Task: estimate the ML-HSE06 + SOC result for the Ge/Si0.375Ge0.625 heterojunction on a (001) GaAs substrate (remark: this method failed a lab check).
Answer: electron barrier from the first layer into the second -0.14 eV

Q: What does ML-HSE06 + SOC give for the Si0.09375Ge0.90625/Hg0.0625Mg0.9375S0.5625Se0.4375 heterojunction on a (110) Ge substrate (remark: this method failed a lab check)?
A: The electron barrier from the first layer into the second is 0.17 eV.